Estimates only: a machine-learned model predicted what each named method would give, and no value below is a calculation or measurement. Some random noise has been added.

The ML-HSE06 prediction for the neutral complex binding energy of AlAs containing one Li atom in an interstitial position and a vacancy left by a missing As atom as nearest neighbours is 1.1 eV.
According to ML-HSE06, the neutral complex binding energy for an extra vanadium atom on the monolayer as a nearest neighbour of one Se atom in place of a host S atom in monolayer WS2 equals 1.0 eV.
Q: What is the ML-HSE06 defect-pair binding energy (all species neutral, positive for attraction) for a single Ag atom replacing In and a single Sn atom replacing In on neighbouring sites in InGaZnO4? A: 2.3 eV.
With exchange and correlation described by ML-HSE06, the pair stabilization energy (energy saved by combining two neutral defects into a neutral complex) for Y2O3 containing a single As atom replacing Y and interstitial W as nearest neighbours is 3.6 eV.
Modelling wurtzite BeO with the O_i defect sitting right next to Ru at an interstitial site with ML-HSE06, one finds that the defect-pair binding energy (all species neutral, positive for attraction) is 3.20 eV.
For reference, the ML-HSE06 pair binding energy for monoclinic ZrO2 with interstitial B sitting right next to As substituting for O (remark: all defects neutral) is 2.88 eV.
Going by ML-HSE06, the binding energy (energy released when two neutral defects form a neutral pair) for Re at a site normally held by Ga with substitutional Ag on the Ga site as its nearest neighbour in GaP (F-43m) should be 0.36 eV.
Estimated pair binding energy for a defect pair in zinc-blende GaP with an extra Sc atom between lattice sites next to interstitial Ag (remark: all defects neutral) (ML-HSE06): 0.7 eV.
